Within ML-r2SCAN meta-GGA, Al3V4Zr2N3 (C2/c) is found to have a density of states at the Fermi energy of 0.48 per eV per atom. Within ML-r2SCAN meta-GGA, AlPd6Au2 (C2/m) is found to have a density of states at the Fermi energy of 0.56 per eV per atom.